Surrogate-model predictions

[ML-HSE] zinc-blende boron nitride, Al incorporated on the B sublattice complexed with Sb incorporated on the B sublattice: E_bind for (Al_B-Sb_B)′ formed from Al_B^× + Sb_B′ (isolated defects minus complex) = 0.39 eV
[ML-predicted HSE] diamond-cubic Ge (Fd-3m), N on Ge's site next to interstitial F: E_bind for (N_Ge-F_i)^× formed from N_Ge^• + F_i′ (isolated defects minus complex) = 1.13 eV
[surrogate HSE] gallium(III) nitride, interstitial Ga complexed with interstitial N: E_bind for p-type limit, EF = Ev (isolated defects minus complex) = -1.3 eV
[estimated HSE] hafnium zirconate (Pc), Sr incorporated on the Hf sublattice complexed with interstitial Hf, an ordered alloy: E_bind for (Sr_Hf-Hf_i)′′ formed from Sr_Hf′′ + Hf_i^× (isolated defects minus complex) = 0.57 eV
[surrogate HSE] β-Si3N4 (P63/m), La on Si's site next to Zr on Si's site: E_bind for (La_Si-Zr_Si)′′ formed from La_Si′ + Zr_Si′ (isolated defects minus complex) = -0.14 eV
[surrogate HSE] hexagonal lanthanum(III) oxide (P-3m1), Sr incorporated on the La sublattice complexed with an interstitial vanadium atom: E_bind for (Sr_La-vanadium_i)^• formed from Sr_La′ + vanadium_i^•• (isolated defects minus complex) = 0.55 eV
[ML-predicted HSE] alpha-quartz silicon dioxide, Na incorporated on the Si sublattice complexed with an interstitial F atom: E_bind for (Na_Si-F_i)′′′ formed from Na_Si′′ + F_i′ (isolated defects minus complex) = -0.21 eV
[estimated HSE] CuAu-I ordered InGaAs2 (P-4m2), Cl on As's site next to Lu on In's site, an ordered alloy: E_bind for (Cl_As-Lu_In)^× formed from Cl_As^× + Lu_In^× (isolated defects minus complex) = 0.4 eV
[ML-predicted HSE] 2H-tungsten(IV) selenide, In incorporated on the W sublattice complexed with an interstitial vanadium atom: E_bind for (In_W-vanadium_i)′ formed from In_W′′ + vanadium_i^• (isolated defects minus complex) = 1.21 eV
[ML-HSE] elemental silicon, substitutional Cr complexed with substitutional Ga: E_bind for (Cr_Si-Ga_Si)′ formed from Cr_Si^× + Ga_Si′ (isolated defects minus complex) = 0.23 eV
[ML-predicted HSE] β-Ga2O3 (C2/m), Ge on Ga's site next to interstitial Ga: E_bind for neutral defects (isolated defects minus complex) = 0.22 eV
[ML-predicted HSE] alpha-Al2O3 (R-3c), F on O's site next to Nb on Al's site: E_bind for (F_O-Nb_Al)^••• formed from F_O^• + Nb_Al^•• (isolated defects minus complex) = -0.95 eV